Predictions of a model fitted to DFT (not calculations):

Mg6In5Sn (No. 71) was studied in ML-r2SCAN, quasi-harmonic to first order, where its mean linear thermal expansion at 300 K by r2SCAN equals 22.4 10⁻⁶/K.
Ba2Mg7CdAs16 (No. 98) was studied in ML-r2SCAN+rVV10, where its mean linear thermal expansion at 300 K equals 10.3 ppm/K.
Within ML-DFT (r2SCAN), AlCo2Pt9 (No. 166) is found to have a mean linear thermal expansion at 300 K of 9.9 ppm/K.
Within ML-DFT (r2SCAN), LuY3N4 (No. 8) is found to have a mean linear thermal expansion at 300 K of 7.1 ppm/K.